Neural-network predictions for real and hypothetical materials (not first-principles results)

ML-r²SCAN+rVV10 run on Ag(001) in contact with Mo2B(101) (remark: this method failed a lab check) finished: work of separation = 2.75 J/m²
ML-r²SCAN+rVV10 run on TiAl(101) on Ca-ended CaSnO3(010) (orthorhombic perovskite structure) (remark: this method failed a lab check) finished: work of separation = 1.44 J/m²
ML-r²SCAN+rVV10 run on Sr(111) in contact with CaF2(110) (remark: this method failed a lab check) finished: work of separation = 0.59 J/m²
ML-r²SCAN+rVV10 run on Ag(001) in contact with rutile-type GeO2(101) (remark: this method failed a lab check) finished: work of separation = 1.17 J/m²
ML-r²SCAN+rVV10 run on Au(001) in contact with Nb2O5(100) (remark: this method failed a lab check) finished: work of separation = 0.65 J/m²
ML-r²SCAN+rVV10 run on Cu(001) on MgGa2O4(001) (spinel structure) (remark: this method failed a lab check) finished: work of separation = 0.93 J/m²
ML-r²SCAN+rVV10 run on In(101) in contact with LiTaO3(11−20) (remark: this method failed a lab check) finished: work of separation = 0.53 J/m²
ML-r²SCAN+rVV10 run on Mg(0001) in contact with LaOBr(001) (remark: this method failed a lab check) finished: work of separation = 0.19 J/m²
ML-r²SCAN+rVV10 run on Sb(0001) in contact with Sr-terminated SrHfO3(101) (remark: this method failed a lab check) finished: work of separation = 0.37 J/m²
ML-r²SCAN+rVV10 run on Ni(111) in contact with HfSi2(111) (remark: this method failed a lab check) finished: work of separation = 3.87 J/m²
ML-r²SCAN+rVV10 run on Pt3Sn(111) in contact with VN(110) (remark: this method failed a lab check) finished: work of separation = 2.88 J/m²
ML-r²SCAN+rVV10 run on Ir(001) in contact with MoO2(100) (remark: this method failed a lab check) finished: work of separation = 2.44 J/m²